{"compound": "Ba4Rh6O13", "space_group": "Iba2", "system": "neutral O vacancy, O-rich", "method": "ML-DFT-r2SCAN", "formation energy E_f [eV]": 2.29}